# Learned estimates of DFT results for possibly hypothetical materials (not simulated directly)

[ML-r2SCAN + spin-orbit coupling] AcZnSiBr (R-3m, no. 166): valence spin splitting coefficient α = 0.000 eV Å
[ML-r²SCAN] Pd2HfTe3 (P2_1/m, no. 11): least unscreened plasma energy over polarisations = 1.4 eV
[ML-r²SCAN] Pr2O3 (P-3m1, no. 164): electron mass (in the ab plane) = 0.8 m_e
[ML-r2SCAN+U] Ca2MnMoO6 (P2_13, no. 198): gap slope with pressure = -45 meV/GPa